# Machine-learning estimates for possibly hypothetical materials (not calculations)

According to an ML model of a dielectric-dependent hybrid+SOC, β-AlInxGa1−xO3 (x = 0.25)/β-Lu0.25In0.5Y1.25O3 (substrate: β-Al1.5In0.25Ga0.25O3(010)) (remark: this method failed a lab check) has an electron barrier from the first layer into the second of 0.58 eV.
According to ML-DFT-PBEsol, monoclinic Ag6Sn5 (#12) has a bulk modulus of 76 GPa.
According to ML-DFT-r2SCAN, amorphous S61Mg25Ta14 oxynitride with 10% N (remark: a learned potential made the glass) has a formation energy of -2.34 eV/atom.
According to ML-DFT-r2SCAN, the (112) surface of tetragonal Ti2Ni2IrCuAl2 (#115) has a work function of 4.42 eV.